* monoclinic Na4Ca2YbNi3O16 [#8]: ML-r2SCAN+U energy separation to the next conduction band of the same spin 0.1 eV
* monoclinic C2MnO5 [#14]: ML-r2SCAN+U energy separation to the next conduction band of the same spin 0.0 eV
* CrSnGeO6 [P42nm]: ML-r2SCAN+U energy separation to the next conduction band of the same spin 0.0 eV
* triclinic RbCr(CO3)2 [#1]: ML-r2SCAN+U energy separation to the next conduction band of the same spin 0.4 eV
* Ra2Ni(OH)6 [P21/c]: ML-r2SCAN+U energy separation to the next conduction band of the same spin 0.1 eV
* MnSe2S6 [R3]: ML-r2SCAN+rVV10 energy separation to the next conduction band of the same spin 0.1 eV
* K3CrCdAuF9 [P-1]: ML-r2SCAN energy separation to the next conduction band of the same spin 0.5 eV
* monoclinic NH4VBP2O8(OH) [#14]: ML-r2SCAN+U energy separation to the next conduction band of the same spin 0.0 eV
* orthorhombic LiVO(PO4): ML-r2SCAN+U energy separation to the next conduction band of the same spin 0.0 eV
* Na3V(BO3)(PO4) [P21/m]: ML-r2SCAN+U energy separation to the next conduction band of the same spin 0.0 eV
* monoclinic SrRuV2O8 [#12]: ML-r2SCAN energy separation to the next conduction band of the same spin 0.1 eV
* monoclinic K4Mn8H7F21 [#14]: ML-r2SCAN+U energy separation to the next conduction band of the same spin 0.0 eV
* monoclinic NaKMnBr6 [#5]: ML-r2SCAN+U+rVV10 energy separation to the next conduction band of the same spin 0.6 eV
* orthorhombic Sr2Pr2NiCrO8 [#38]: ML-r2SCAN+rVV10 energy separation to the next conduction band of the same spin 1.4 eV
* tetragonal Sr2CoNbO6 [#139]: ML-r2SCAN+U energy separation to the next conduction band of the same spin 0.0 eV
* monoclinic Ba12Ca4Cu4S3O21 [#15]: ML-r2SCAN+U energy separation to the next conduction band of the same spin 0.0 eV
* trigonal ThCoCl7 [#157]: ML-r2SCAN+U energy separation to the next conduction band of the same spin 0.0 eV
* monoclinic Zn2OsPuO6 [#12]: ML-r2SCAN energy separation to the next conduction band of the same spin 0.2 eV
* tetragonal Tl3Re2OI10 [#139]: ML-r2SCAN+rVV10 energy separation to the next conduction band of the same spin 0.3 eV
* monoclinic LaCoInSe3 [#4]: ML-r2SCAN+rVV10 energy separation to the next conduction band of the same spin 0.0 eV
* monoclinic CsCa3TcMoO16 [#12]: ML-r2SCAN+U energy separation to the next conduction band of the same spin 0.0 eV
* triclinic BaCuF6 [#2]: ML-r2SCAN energy separation to the next conduction band of the same spin 0.3 eV
* RbCeSnSe4 [P4/nbm]: ML-r2SCAN energy separation to the next conduction band of the same spin 0.0 eV
* tetragonal CaMn2F6 [#139]: ML-r2SCAN+U energy separation to the next conduction band of the same spin 1.3 eV
* triclinic C24H22Li2CoN6O2 [#2]: ML-r2SCAN+rVV10 energy separation to the next conduction band of the same spin 0.2 eV
* monoclinic Rb2Y2USe6 [#12]: ML-r2SCAN+rVV10 energy separation to the next conduction band of the same spin 0.1 eV
* triclinic US2Br2 [#2]: ML-r2SCAN+rVV10 energy separation to the next conduction band of the same spin 0.0 eV
* Ba2Ni(PO4)2 [C2/m]: ML-r2SCAN energy separation to the next conduction band of the same spin 0.2 eV
* MnGa4GeO8 [P63/mmc]: ML-r2SCAN+U energy separation to the next conduction band of the same spin 1.1 eV
* Ba2V4RuPtO16 [P3]: ML-r2SCAN energy separation to the next conduction band of the same spin 0.1 eV
* tetragonal CsRbNi2H6 [#121]: ML-r2SCAN energy separation to the next conduction band of the same spin 0.2 eV
* orthorhombic Cu2GeS3 [#36]: ML-r2SCAN energy separation to the next conduction band of the same spin 0.3 eV